Estimates, from a fitted model

For each compound: ML-estimated Debye characteristic temperature [K]; ML-estimated heat conductivity [W/(m K)]; ML-estimated formation enthalpy per atom [eV/atom]; ML-estimated melting point T_m [K]
Sr4Dy2SiO9 = 402, 1.42, -3.48, 2168
KMgSb0.2Bi0.8 = 218, 2.37, -0.59, 1079
LiY0.75In0.25Se2 = 254, 1.42, -1.69, 1424
KBe3Sn4Sb7 = 223, 2.71, -0.10, 873
ZnCrBiTe2O4 = 248, 3.25, -1.33, 1212
HfPt2Sn = 191, 12.5, -0.96, 2005
TmAl4Ge2Co = 416, 20.8, -0.52, 1410
SiO1.4S0.6 = 448, 7.5, -2.46, 1261